Estimated by a model fitted to DFT

anti-ThCr2Si2-type Gd2BiO2(001)/orthorhombic YGe3(010) interface | ML-predicted r²SCAN+rVV10 | work of separation: 2.64 J/m²
bcc Ta(100)/hexagonal Pt2Ge(10-10) interface | ML-predicted r²SCAN+rVV10 | work of separation: 4.99 J/m²
I4/m Ta4N5(001) on P42/mnm IrO2(110) | ML-predicted r²SCAN+rVV10 | work of separation: 3.81 J/m²
orthorhombic IrGe(001)/orthorhombic Co2Si(100) interface | ML-predicted r²SCAN+rVV10 | work of separation: 3.7 J/m²